1. aluminum-tungsten-selenium glass (38 at.% Al, 37 at.% W and 25 at.% Se): ML-r2SCAN (remark: a learned potential made the glass) static dielectric constant 16
2. amorphous Si56N20B13Ge11 oxide: ML-r2SCAN (remark: a learned potential made the glass) static dielectric constant 4.5
3. amorphous B61Ge18Al16Ta5 oxide: ML-r2SCAN (remark: a learned potential made the glass) static dielectric constant 4.8
4. Si₁₆.₅Y₁₄.₇Hf₄.₇O₆₄.₂ glass: ML-r2SCAN (remark: a learned potential made the glass) static dielectric constant 11
5. Si₂₇.₆B₄.₅Al₂.₄O₆₅.₅ glass: ML-r2SCAN (remark: a learned potential made the glass) static dielectric constant 3.8
6. Zr₁₇.₅Ti₉.₁Ta₅.₈O₆₇.₆ glass: ML-r2SCAN (remark: a learned potential made the glass) static dielectric constant 24
7. amorphous Ge66Ni34 oxynitride with 37% N: ML-r2SCAN (remark: a learned potential made the glass) static dielectric constant 10
8. amorphous Hf82Al11Y7 oxide: ML-r2SCAN (remark: a learned potential made the glass) static dielectric constant 18
9. Zr₂₅.₂Zn₅.₄La₅.₄O₆₄ glass: ML-r2SCAN (remark: a learned potential made the glass) static dielectric constant 23
10. Si₁₅.₂B₁₁.₁Sc₁₀.₇O₆₃ glass: ML-r2SCAN (remark: a learned potential made the glass) static dielectric constant 6.8
11. amorphous Al24In6Sb5S65: ML-r2SCAN (remark: a learned potential made the glass) static dielectric constant 11
12. gallium-antimony-tellurium glass (17 at.% Ga, 39 at.% Sb and 44 at.% Te): ML-r2SCAN (remark: a learned potential made the glass) static dielectric constant 33
13. amorphous Bi65Nb35 oxide: ML-r2SCAN (remark: a learned potential made the glass) static dielectric constant 29
14. Hf₂₂.₃Al₁₉O₂₉.₉N₂₈.₈ glass: ML-r2SCAN (remark: a learned potential made the glass) static dielectric constant 18
15. P₁₆.₉Hf₆.₂Zr₃.₉W₂.₇O₇₀.₄ glass: ML-r2SCAN (remark: a learned potential made the glass) static dielectric constant 8
16. Si₂₇.₃Ge₁₁.₂O₃₀.₈N₃₀.₈ glass: ML-r2SCAN (remark: a learned potential made the glass) static dielectric constant 7.0
17. Sn₁₂.₄La₁₁.₄Hf₅.₉Nb₄.₈O₆₅.₆ glass: ML-r2SCAN (remark: a learned potential made the glass) static dielectric constant 19
18. Ta₂₃.₅Ga₇O₆₉.₄ glass: ML-r2SCAN (remark: a learned potential made the glass) static dielectric constant 16
19. lanthanum-tungsten-carbon-nitrogen glass (31 at.% La, 27 at.% W, 33 at.% C and 9 at.% N, density 2.850 g/cm³): ML-r2SCAN (remark: a learned potential made the glass) static dielectric constant 17
20. Na₆₈.₄O₂₆.₆N₅.₁ glass: ML-r2SCAN (remark: a learned potential made the glass) static dielectric constant 10
21. Zn₃₅.₄W₄.₄Sn₃.₉O₅₆.₃ glass: ML-r2SCAN (remark: a learned potential made the glass) static dielectric constant 15
22. Si₂₄.₂Sr₁₀B₉.₁O₂₆.₁N₃₀.₆ glass: ML-r2SCAN (remark: a learned potential made the glass) static dielectric constant 8
23. Zr₂₂.₅Si₈.₃Sr₃.₈O₆₅.₄ glass: ML-r2SCAN (remark: a learned potential made the glass) static dielectric constant 16
24. Si₁₇Ge₈.₇Hf₇.₇O₆₆.₇ glass: ML-r2SCAN (remark: a learned potential made the glass) static dielectric constant 6.3